| Crystal | Space group | System | Functional | Result |
|---|---|---|---|---|
| NaSr3NbO6 | R-3c | (11-23) surface, from the bulk band edges | ML-HSE06 | ionisation energy 5.47 eV |
| AlInN$_2$(100) [wurtzite (11-20)]/MoSe$_2$(0001) stack, coincidence cell 2 | - | - | ML-r2SCAN+rVV10 with HSE06 band edges | ΔE$_v$ (AlInN$_2$ relative to MoSe$_2$) -0.37 eV |